Estimated by a model fitted to DFT

crystal & theory & remark & work of separation [J/m2] \\
\hline
α-Ti₃SiC₂(0001)/monoclinic MnPS₃(001) interface & ML-r2SCAN+rVV10 & this method failed a lab check: work of separation & 3.29 \\
Im-3m K(100) on Ibam Ti6Ge5(010) & ML-r2SCAN+rVV10 & - & 1 \\
cubic PbSe(110)/hexagonal Ba₄Ta₂O₉(0001) interface & ML-r2SCAN+rVV10 & - & 0.71 \\
orthorhombic RuB₂(001)/hexagonal MgTe(101̄0) interface & ML-r2SCAN+rVV10 & this method failed a lab check: work of separation & 1.65 \\
orthorhombic Fe₃C(010)/B2 TiRe(110) interface & ML-r2SCAN+rVV10 & - & 4.98 \\
In(101) on MgGa2O4(001) (spinel structure) & ML-r2SCAN+rVV10 & this method failed a lab check: a work of adhesion's change between two substrates & 0.48 \\
orthorhombic Rh₂O₃(100)/tetragonal Si₃Ge(112) [diamond structure (110)] interface & ML-r2SCAN+rVV10 & - & 2.94 \\
I4/mmm Na2HgO2(110) on P-4m2 HgCdTe2(100) [zincblende (110)] & ML-r2SCAN+rVV10 & - & 0.42 \\
C15 HfMo₂(110)/monoclinic ZrS₃(001) interface & ML-r2SCAN+rVV10 & this method failed a lab check: work of separation & 2.96 \\
β-KBiS₂(112̄0)/4H-CdBr₂(0001) [4H polytype] interface & ML-r2SCAN+rVV10 & - & 0.27 \\
hexagonal Zr₃Al₃C₅(0001)/orthorhombic TiGe₂(111) interface & ML-r2SCAN+rVV10 & - & 2.01 \\
hexagonal YCuO₂(101̄0)/tetragonal BaWO₄(101) interface & ML-r2SCAN+rVV10 & - & 0.6 \\
bcc Li(100)/cubic YPd₃(110) interface & ML-r2SCAN+rVV10 & - & 2.62 \\
P21/c As2S3(010) on Fm-3m Rb2O(111) & ML-r2SCAN+rVV10 & - & 0.42 \\
cubic LuMg(100)/cubic CaS(100) interface & ML-r2SCAN+rVV10 & this method failed a lab check: work of separation & 0.95 \\
cubic ScAl₃(111)/monoclinic CaGa₄O₇(110) interface & ML-r2SCAN+rVV10 & this method failed a lab check: work of separation & 1.99 \\